Ge$_{2}$MgSe$_{5}$ [I4/mmm]
functional: ML-r2SCAN+rVV10
elastic shear modulus: 16.6 GPa

LiMnBr$_{3}$·2H$_{2}$O(10$\bar{1}$) surface [P$\bar{1}$]
functional: ML-r2SCAN+U
surface energy γ: 0.17 J/m²

glassy TiGeYON (22.1 at.% Ti, 11.8 at.% Ge, 4.2 at.% Y, 37.1 at.% O and 24.7 at.% N)
functional: ML-r2SCAN
remark: a learned potential made the glass
estimated E$_{gap}$ (incl. tail states): 2.18 eV

Ga$_{2}$Mg$_{2}$N$_{5}$P [P2$_{1}$]
functional: ML-HSE06
optical permittivity ε$_{opt}$: 4.40

glassy tantalum tellurium oxide (Te/(Ta+Te) = 0.32)
functional: ML-r2SCAN
remark: a learned potential made the glass
dielectric constant κ (static): 20.2

BrO$_{4}$Y$_{3}$ [Cmcm], F substitutional on O
functional: ML-r2SCAN with HSE06 band edges
remark: further charges may be stable
(0/+) thermodynamic transition level above the valence band edge: 5.31 eV

rubidium aluminum silver selenide (Rb$_{2}$Al$_{4}$Ag$_{4}$Se$_{9}$) [C2/m], (100) slab, from the bulk band edges
functional: ML-r2SCAN
ionization potential: 4.64 eV

CaAu$_{2}$Ga$_{2}$ intermetallic [I4/mmm], (114) slab
functional: ML-r2SCAN+rVV10
E$_{vac}$ − E$_{F}$: 3.93 eV